Estimates for ideal, clean interfaces

surrogate r2SCAN+rVV10 predicts that P-3m1 Sm2O2S(01-11) on P-3m1 SrMg2As2(0001) has an interface separation energy of 0.8 J/m².
surrogate r2SCAN+rVV10 predicts that a LaRh2(111) [Fd-3m]/CaSc2O4(100) [Pnma] stack (remark: this method failed a lab check: work of separation) has an interface separation energy of 1.5 J/m².
surrogate r2SCAN+rVV10 gives a W(111) [Pm-3n]/Cr(111) [Im-3m] stack an interface separation energy of 5.5 J/m².
surrogate r2SCAN+rVV10 predicts that a Bi2TeO6(010) [Cmce]/Bi2GeO5(100) [Cmc21] stack has an interface separation energy of 2.7 J/m².
surrogate r2SCAN+rVV10 gives R3m NiS(10-11) on R-3m NaErS2(10-14) (remark: this method failed a lab check: work of separation) an interface separation energy of 0.7 J/m².
surrogate r2SCAN+rVV10 predicts that a BeTe(110) [F-43m]/TlBr(110) [Pm-3m] stack has an interface separation energy of 0.5 J/m².
surrogate r2SCAN+rVV10 gives a RbHoO2(0001) [R-3m]/MgCl2(0001) [P-3m1] stack an interface separation energy of 0.2 J/m².
surrogate r2SCAN+rVV10 predicts that a Sr3SiO(010) [Pnma]/NaF(100) [Fm-3m] stack has an interface separation energy of 0.5 J/m².
surrogate r2SCAN+rVV10 gives a HoRh(110) [Pm-3m]/Co2MnGe(110) [Fm-3m] stack an interface separation energy of 3.3 J/m².
surrogate r2SCAN+rVV10 predicts that F-43m CdS(110) on I-42d ZnSnP2(110) has an interface separation energy of 1.5 J/m².
surrogate r2SCAN+rVV10 predicts that a Ru7B3(10-10) [P63mc]/Pd2B(010) [Pnnm] stack has an interface separation energy of 4.1 J/m².
surrogate r2SCAN+rVV10 gives a Sr3V2O8(0001) [R-3m]/Ge(100) [Fd-3m] stack an interface separation energy of 0.6 J/m².
surrogate r2SCAN+rVV10 predicts that P21/m ZrTe3(001) on I-42d AgAlS2(101) (remark: this method failed a lab check: work of separation) has an interface separation energy of 0.3 J/m².
surrogate r2SCAN+rVV10 predicts that a LaZn5(0001) [P6/mmm]/Sc2Si2O7(110) [C2/m] stack (remark: this method failed a lab check: work of separation) has an interface separation energy of 1 J/m².
surrogate r2SCAN+rVV10 predicts that a MoC(10-10) [P-6m2]/MoO2(100) [P42/mnm] stack has an interface separation energy of 1.6 J/m².
surrogate r2SCAN+rVV10 gives a ZrSi2(010) [Cmcm]/Mo3Ge(100) [Pm-3n] stack an interface separation energy of 4.1 J/m².